Estimates, from a fitted model

Columns: ML-estimated bandgap [eV]; ML-estimated melting point [K]; ML-estimated total thermal conductivity [W/(m K)]
NbCu3Se0.39S3.61 = 2.5 1400 3.0
RbScTe3O8 = 3.8 1200 1.2
BaMnSnSe3.6Te0.4 = 1.5 1200 0.74
ordered InRbS1.5Se0.5 (C2/c) = 3.0 1100 1.2
CaGa2GeSe6 = 2.3 1100 0.8
Li4Rb2S3 = 4.1 1200 2.5
InGa3As4 = 1.1 1300 10
Hf(SeO3)2 = 5.0 1100 2.8
Ca0.8Sr0.2ZnSi3O8 = 6.4 1500 2.0
NaHgPd2S5 = 1.4 920 1.7
Cs2PbI6 = 1.7 770 0.33
CsNbSeO6 = 3.6 1200 1.4
Al0.9In0.1N = 5.0 2400 19
Ho2LuTlSe2S3 = 1.9 1700 1.3
Sr3LiSb3 = 0.69 1500 1.1
Ga2OsPbSe6 = 1.4 1100 0.9